Surrogate-model predictions for possibly hypothetical materials (not simulated directly)

[ML-r2SCANh] rhombohedral Sr5Sm6Ho4O20 [R3m, #160]: optical dielectric constant = 3.5
[ML-r2SCAN meta-GGA] ZnGa4As4Te [I-4]: r2SCAN high-frequency relative permittivity = 11
[ML-r2SCAN meta-GGA] AcDyO4 [P-1]: r2SCAN high-frequency relative permittivity = 3.9
[ML-HSE06 hybrid DFT] monoclinic AgSbS3 [C2/m, #12]: optical dielectric constant = 9
[ML-r2SCANh] trigonal HfBePN [P3m1, #156]: optical dielectric constant = 10
[ML-r2SCAN meta-GGA] Ra2HfO4 [Pbam]: optical dielectric constant = 4.1
[ML-HSE06 hybrid DFT] tetragonal LiPrO2 [I4_1/amd, #141]: optical dielectric constant = 3.7
[ML-r2SCAN meta-GGA] monoclinic Cu4Te7H4Se [P2_1/c, #14]: r2SCAN high-frequency relative permittivity = 12
[ML-r2SCAN meta-GGA] orthorhombic AlGeCN [Pmc2_1, #26]: r2SCAN high-frequency relative permittivity = 5.8
[ML-HSE06 hybrid DFT] tetragonal MgZnAsF [P4/nmm, #129]: optical dielectric constant = 7.2
[ML-PBE0] monoclinic Tl3CeF7 [Cm, #8]: optical dielectric constant = 3.1
[ML-r2SCAN meta-GGA] tetragonal LaAgOS [P4/nmm, #129]: r2SCAN high-frequency relative permittivity = 6.2